compound	space group	system	functional	remark	result
tetragonal CsInSb$_4$	No. 119	-	ML-HSE06 + SOC	-	electron effective mass m* 0.172 mₑ
ScSnGe2Pd5Pt(001)	Cmcm	-	ML-RPBE	-	DFT-RPBE adsorption energy E$_{ads}$ of H -0.17 eV
Cu3O	P21/m	-	ML-r2SCAN	-	ħω_p 2.78 eV
a-Hf$_{0.9}$Pr$_{0.1}$O$_{1.95}$/GaN gate stack	-	-	ML-r2SCAN with hybrid band edges	a learned potential made the glass; this method failed a lab check; 4f levels left out	conduction-band offset ΔE$_c$ (barrier for electrons) 1.86 eV
tetragonal MoO$_2$ (101)/half-Heusler NbFeSb (110) interface	-	-	ML-r2SCAN+rVV10 with HSE06 band edges	this method failed a lab check	electron barrier height 0.58 eV
cubic Mo$_3$Si (111)/tetragonal Ba$_2$CaWO$_6$ (001) interface, fit 2	-	-	ML-r2SCAN+rVV10 with HSE06 band edges	this method failed a lab check	electron barrier height 0.62 eV
tetragonal BaLa$_2$Fe$_2$O$_7$	No. 136	-	ML-r2SCAN+U	-	compression modulus 149 GPa
monoclinic Au$_8$InGe$_2$	No. 12	(201) surface plane	ML-r2SCAN	-	surface energy 0.63 J/m²
amorphous Ge0.6Ca0.4O1.6 on GaP	-	-	ML-r2SCAN with hybrid band edges	a learned potential made the glass; this method failed a lab check	conduction-band offset ΔE$_c$ (barrier for electrons) 0.67 eV
rhombohedral Pd$_6$Cu$_4$Ag$_6$B	No. 160	-	ML-r2SCAN	-	shear elastic modulus 43.0 GPa
tetragonal NaLi$_3$SiO$_4$	No. 88	N substitutional on O	ML-DD-RSH-CAM	further charges may be stable	ε(+/0) − E$_v$ 3.37 eV
a-S$_{68}$Sb$_{24}$Si$_8$	-	-	ML-r2SCAN+rVV10	a learned potential made the glass	mass density 3.24 g/cm^3